Estimates for ideal, clean interfaces

* P2/c ScNbO4(110) on Fm-3m BaTe(100): estimated r²SCAN+rVV10 work of separation 0.61 J m-2
* film of BaAg5(10-10) on ZrRu(100): estimated r²SCAN+rVV10 work of separation 2.7 J m-2
* film of LaZn(100) on HgCdTe2(100) [zincblende (110)]: estimated r²SCAN+rVV10 (remark: this method failed a lab check: work of separation) work of separation 2.11 J m-2
* film of LaPd3(100) on HfGe2(010): estimated r²SCAN+rVV10 work of separation 3.31 J m-2
* film of BaMoO3(110) on CsF(100): estimated r²SCAN+rVV10 (remark: this method failed a lab check: work of separation) work of separation 0.39 J m-2
* film of Co2AlSi2(0001) on hexagonal Co(10-11): estimated r²SCAN+rVV10 work of separation 3.87 J m-2
* Os(0001)–FeB-structured TiSi(110) interface: estimated r²SCAN+rVV10 (remark: this method has passed no lab check, and failed one on pairs that react) work of separation 4.15 J m-2
* film of YSe(100) on YGe(001): estimated r²SCAN+rVV10 work of separation 1.22 J m-2
* film of Ir4Si5(001) on CoGe(001): estimated r²SCAN+rVV10 work of separation 3.89 J m-2
* film of Sr2GeSe4(100) on La2O2S(01-11): estimated r²SCAN+rVV10 work of separation 0.47 J m-2
* film of NbAs(101) on LaYO3(001): estimated r²SCAN+rVV10 (remark: this method failed a lab check: work of separation) work of separation 2.1 J m-2
* film of MgBe2N2(0001) on ZrMo2O8(20-1): estimated r²SCAN+rVV10 work of separation 0.76 J m-2
* film of Ir3Ge7(100) on TiB(210): estimated r²SCAN+rVV10 work of separation 3.16 J m-2
* film of ZrAl3(101) on Ti2GaC(0001): estimated r²SCAN+rVV10 work of separation 3.63 J m-2
* film of Nb2Se(100) on AlGaAs2(112) [zincblende (110)]: estimated r²SCAN+rVV10 (remark: this method failed a lab check: work of separation) work of separation 1.08 J m-2
* P3221 SiO2(10-11) on Im-3 IrAs3(110): estimated r²SCAN+rVV10 work of separation 1.72 J m-2
* film of CuAl2(101) on Ra(100): estimated r²SCAN+rVV10 work of separation 1.4 J m-2
* I-43d Cu15Si4(110) on P4/mmm CoPt(001): estimated r²SCAN+rVV10 work of separation 4.15 J m-2
* film of Ti2GaN(0001) on MgSc2S4(100): estimated r²SCAN+rVV10 (remark: this method failed a lab check: work of separation) work of separation 2.3 J m-2
* film of Bi2TeO6(010) on KMgF3(100): estimated r²SCAN+rVV10 work of separation 1.07 J m-2
* film of TmAu(110) on Pt2Te3(0001): estimated r²SCAN+rVV10 work of separation 1.63 J m-2
* film of Pt(100) on PtSi(101): estimated r²SCAN+rVV10 work of separation 3.96 J m-2
* film of Sb(0001) on AlP(110): estimated r²SCAN+rVV10 (remark: this method failed a lab check: work of separation) work of separation 0.4 J m-2
* film of ZrNi3(10-11) on ZrSiSe(001): estimated r²SCAN+rVV10 work of separation 1.91 J m-2